Machine-learning estimates (not simulated directly):

cubic Cu6SnMoS8 in F-43m, Cu_Sn–Sn_Cu double antisite, charge: 0 / ML-r²SCAN / swap energy ΔE_swap for two nearby atoms: 2.1 eV
Bi in Ag at 650 K / ML-r²SCAN / ΔG_seg (bulk → GB): -0.3 eV